Machine-learning estimates, not calculations

{"formula": "P-421c Pd4Se(001) on R-3m CdCN2(01-12)", "xc": "ML-estimated r²SCAN+rVV10", "remark": "this method failed a lab check: work of separation", "work of separation [J/m²]": 1.29}
{"formula": "trigonal tin diselenide (0001) grown on trigonal lanthanum oxide (0001)", "xc": "ML-estimated r²SCAN+rVV10", "work of separation [J/m²]": 0.51}